Calculated results with some random noise added

When Mg replacing a Hf atom next to Ta at a Hf site in monoclinic HfO2 [P21/c] is calculated with approximate HSE06 (remark: the host may rearrange around Mg_Hf–Ta_Hf(+1)), the binding energy (positive if they attract) (Mg_Hf(0) + Ta_Hf(+1) → Mg_Hf–Ta_Hf(+1)) is 0.05 eV.
We ran approximate HSE06 on P interstitial in charge state +5 in Al2O3 [R-3c] (corundum) (remark: r2SCAN's barrier changed by +0.91 eV from the smaller supercell to the larger, so it may not be converged in the cell's size) and found that its diffusion barrier (in all three dimensions) is 3.6 eV.
When the B_Ge-V_Si pair in zinc-blende SiGe [F-43m] (an ordered alloy) is calculated with approximate HSE06, the pair binding energy at total charge -1 is -0.2 eV.
We ran approximate HSE06 on Ga on Zn's site next to a vacancy of O in InGaZnO4 [P2/m] (an ordered alloy) and found that its binding energy (positive if they attract) (Ga_Zn(+1) + v_O(+2) → Ga_Zn–v_O(+3)) is -0.74 eV.